| compound | space group | system | functional | remark | result |
|---|---|---|---|---|---|
| CsRbVS3 | C2/m | - | ML-HSE06 with spin-orbit coupling | - | estimated band gap Eg 2.3 eV |
| Al3Sc(111) on La-ended La2SiO5(010) (X1 oxyorthosilicate structure) | - | - | ML-r²SCAN+rVV10 with HSE06 band edges | - | barrier height ΦBn 1.8 eV |
| Pt(001) on PbF2(111) (fluorite structure) | - | - | ML-r²SCAN+rVV10 with HSE06 band edges | - | barrier height ΦBn 3.2 eV |
| HfB2/O-terminated diamond (111) Schottky junction | - | - | ML-r²SCAN | - | energy per unit interface area -5.3 J m-2 |
| U2SbGa2 | I4/mmm, No. 139 | neutral vacant Ga site, gallium-rich environment | ML-r²SCAN | - | E_form 1.6 eV |
| Rb7CuAu4O2 | Immm, No. 71 | - | ML-r²SCAN+U | - | estimated band gap Eg 0.7 eV |
| amorphous Ta41In34Zn25 oxide | - | - | ML-r²SCAN with HSE06's shift | a learned potential made the glass; this method failed a lab check | estimated Tauc gap 4.0 eV |
| two-layer CdPb2O2Cl2 slab | - | - | ML-r²SCAN+rVV10 | this method failed a lab check | work of separation W_sep 0.36 J m-2 |
| glassy SiO2-TiO2 (30 mol% TiO2, balance SiO2) | - | - | ML-r²SCAN+rVV10 | a learned potential made the glass | E_form -3.0 eV per atom |
| NaLiZnGeO4 | I-4 | - | ML-r²SCAN and r²SCAN+rVV10 | - | high-frequency dielectric constant 3.0 |
| ScAlPd3Pt3 | R-3m | - | ML-r²SCAN | - | modulus of rigidity 66 GPa |
| NaSbO3/BiGaO3 heterostructure, pseudomorphic on K0.5Ag0.5TaO3(001) | - | - | an ML model of a dielectric-dependent hybrid+SOC | this method failed a lab check | barrier height for electrons going from NaSbO3 to BiGaO3 1.8 eV |